# Values estimated by a neural network for materials that may not exist

A single chromium impurity atom in Al was studied in ML-r2SCAN, where its heat of solution from its element equals -0.38 eV.